* Pb(001) coating on Ta2C(01−12): ML-r²SCAN+rVV10 (remark: this method failed a lab check) work of adhesion W_ad (at most 2γ_metal) 0.93 J m⁻²
* Au(001) coating on MgAl2O4(001): ML-r²SCAN+rVV10 (remark: this method failed a lab check) work of adhesion W_ad (at most 2γ_metal) 0.70 J m⁻²
* Al3Sc(111) coating on ZnO(10−10): ML-r²SCAN+rVV10 (remark: this method failed a lab check) work of adhesion W_ad (at most 2γ_metal) 1.85 J m⁻²
* Ag(001) coating on C-ended MoC(0001): ML-r²SCAN+rVV10 (remark: this method failed a lab check) work of adhesion W_ad (at most 2γ_metal) 2.58 J m⁻²
* Ag(001) coating on MgTiO3(10−14): ML-r²SCAN+rVV10 (remark: this method failed a lab check) work of adhesion W_ad (at most 2γ_metal) 0.71 J m⁻²
* Ba(110) coating on MgF2(101): ML-r²SCAN+rVV10 (remark: this method failed a lab check) work of adhesion W_ad (at most 2γ_metal) 0.54 J m⁻²
* CuPd(110) coating on TaN-ended Ta2N(10−11): ML-r²SCAN+rVV10 (remark: this method failed a lab check) work of adhesion W_ad (at most 2γ_metal) 3.07 J m⁻²
* Sr(001) coating on Li2O(111): ML-r²SCAN+rVV10 (remark: this method failed a lab check) work of adhesion W_ad (at most 2γ_metal) 0.319 J m⁻²
* NiAl(110) coating on PbWO4(101): ML-r²SCAN+rVV10 (remark: this method failed a lab check) work of adhesion W_ad (at most 2γ_metal) 0.61 J m⁻²
* Mg(0001) coating on YB6(111): ML-r²SCAN+rVV10 (remark: this method failed a lab check) work of adhesion W_ad (at most 2γ_metal) 1.21 J m⁻²
* Al(111) coating on Sr-ended SrHfO3(010): ML-r²SCAN+rVV10 (remark: this method failed a lab check) work of adhesion W_ad (at most 2γ_metal) 0.95 J m⁻²
* Pd(111) coating on TiO2-ended BaTiO3(001): ML-r²SCAN+rVV10 (remark: this method failed a lab check) work of adhesion W_ad (at most 2γ_metal) 1.48 J m⁻²
* Au(111) on KMgF3(110) (cubic perovskite structure): ML-r²SCAN+rVV10 (remark: this method failed a lab check) work of adhesion W_ad (at most 2γ_metal) 0.417 J m⁻²
* Hf(0001) coating on C-ended WC(0001): ML-r²SCAN+rVV10 (remark: this method failed a lab check) work of adhesion W_ad (at most 2γ_metal) 4.00 J m⁻²
* Pd(111) on NbB(010) (CrB structure): ML-r²SCAN+rVV10 (remark: this method failed a lab check) work of adhesion W_ad (at most 2γ_metal) 3.68 J m⁻²
* Mo(110) coating on B-ended W2B(001): ML-r²SCAN+rVV10 (remark: this method failed a lab check) work of adhesion W_ad (at most 2γ_metal) 5.5 J m⁻²